Machine-learning estimates for known or invented materials (not calculations):

Calculations on Ba3 O7 Tc2 (I4/mmm, no. 139) (at 300 K) with ML-DFT-r2SCAN yield a four phonon percent of heat carrying phonons scattering of 7.3.
With ML-DFT-r2SCAN, we obtain for ThZrTiGaAgPd (I4/mmm) an interband ε2 (1 eV) of 40.1.
With ML-DFT-r2SCAN, we obtain for Al8 Ni2 Pt6 Sr3 (R3m, no. 160) a zero point energy of 33.1 meV/atom.
Calculations on Ag1 Cs5 La2 Te6 (P-4m2, no. 115) with ML-DFT-HSE06 yield a predicted least direct gap of 2.47 eV.
With ML-r2SCAN+U, we obtain for Rb3VFe2O8 (P-3m1) a log moment slope with log volume of 0.09.
With ML-DFT-r2SCAN, we obtain for TiIrSn (Pnma) an interband ε2 (1 eV) of 25.6.
With ML-r2SCAN+rVV10, we obtain for PdC4Ta2H6Br2 (P21/c, no. 14) a gap slope with pressure of -48 meV/GPa.
With ML-DFT-r2SCAN, we obtain for Si2 Ti2 Zn1 (C2/c, no. 15) a rms Fermi velocity of 3.03 ×10⁵ m/s.
Calculations on Ag10 Mn3 Pd3 Sc12 (Cmmm, no. 65) with ML-DFT-r2SCAN yield an absorption of a small sphere in water (400 to 700 nm) of 25.2 μm²/μm³.
With ML-DFT-HSE06, we obtain for Pb1 Rb2 S2 (P21/c, no. 14) a predicted least direct gap with spin-orbit coupling of 2.14 eV.
Calculations on the indium nitride (11-20)/potassium peroxide (111) interface with ML-r2SCAN+rVV10 yield a shortest distance across of 2.45 Å.
Calculations on Ga1 Ge4 La2 Ni3 (P-4m2, no. 115) with ML-DFT-r2SCAN yield an interband ε2 (3 eV) of 13.0.
With ML-DFT-r2SCAN, we obtain for Al9 Li3 Pd2 (Immm, no. 71) an absorption of a small sphere in water (400 to 700 nm) of 10.2 μm²/μm³.
Calculations on Ca3PtAu3 (C2/m) with ML-DFT-r2SCAN yield a states at Fermi level of 0.350 per eV per atom.
With ML-DFT-r2SCAN, we obtain for In5 Mg1 Zr6 (Cmmm, no. 65) a colour CIELAB (L*) of 74.2.
Calculations on InGe14As (F-43m) with ML-DFT-r2SCAN yield a net magnetic moment of 0.000 μB per atom.
With ML-r2SCAN and r2SCAN+rVV10, we obtain for Ag1 Cd1 Ga1 Te3 (Cm, no. 8) a highest polar longitudinal frequency of 222 cm-1.
With ML-r2SCAN+SOC, we obtain for KTlAgCl3 (P21/m) a conduction spin splitting of 0.0 meV.
With ML-r2SCAN with HSE06 band edges, we obtain for LaZn4 on Cd2SeTe(001) (remark: this method failed a lab check) a hole barrier of 1.37 eV.
With ML-DFT-r2SCAN, we obtain for Ir2 P1 Sb1 (Pmc21, no. 26) a reflectance (633 nm) of 46.6 %.
With ML-DFT-r2SCAN, we obtain for calcium pyroniobate (P-1, no. 2) a gap slope with pressure of 5 meV/GPa.
Calculations on Au2 Ge2 Pt1 Sn2 (C2/m, no. 12) with ML-DFT-r2SCAN yield a cohesive energy with spin-orbit coupling of 3.83 eV/atom.
With ML-DFT-r2SCAN, we obtain for K2 O6 Pb1 Sn2 (R-3m, no. 166) a r2SCAN gap without the coupling of 2.57 eV.
Calculations on Cd2 Cl6 Mn1 (Pnnm, no. 58) with ML-r2SCAN+U+rVV10 yield a magnetisation of 0.006 T.